AgAuSeS3 (P21/m), (001) surface, from the bulk band edges by ML-r²SCAN -> IP 5.10 eV
rubidium tungsten oxide Rb$_{16}$W$_{7}$O$_{29}$ (No. 1), (111)-oriented surface, from the bulk band edges by ML-HSE06 -> IP 4.95 eV
mercury zinc selenide HgZn$_{4}$Se$_{5}$ (No. 119), (100)-oriented surface, from the bulk band edges by ML-r²SCAN -> IP 5.71 eV
magnesium zirconium oxide Mg$_{2}$ZrO$_{4}$ (No. 61), (100)-oriented surface, from the bulk band edges by ML-HSE06 -> IP 7.15 eV
RbNiGeIrCl$_{8}$ (No. 164), (0001)-oriented surface, from the bulk band edges by ML-HSE06 -> IP 5.71 eV
Cs$_{4}$P$_{2}$S$_{6}$·6H$_{2}$O (No. 14), (111)-oriented surface, from the bulk band edges by ML-HSE06 -> IP 5.45 eV
InSiS (No. 164), (10$\bar{1}$2)-oriented surface, from the bulk band edges by ML-r²SCAN -> IP 5.33 eV
Cd2Ge2AsP3 (C2), (201) surface, from the bulk band edges by ML-r²SCAN -> IP 5.08 eV
magnesium platinum fluoride MgPtF$_{6}$ (No. 166), (10$\bar{1}$1)-oriented surface, from the bulk band edges by ML-r²SCAN -> IP 9.21 eV
gallium plutonium yttrium oxide GaPuYO$_{6}$ (No. 102), (110)-oriented surface, from the bulk band edges by ML-r²SCAN -> IP 6.30 eV
Ba$_{3}$As$_{2}$PtO$_{9}$ (No. 166), (10$\bar{1}$1)-oriented surface, from the bulk band edges by ML-r2SCAN+U -> IP 4.26 eV
Ba3NiO4 (R-3), (01-12) surface, from the bulk band edges by ML-r²SCAN -> IP 2.83 eV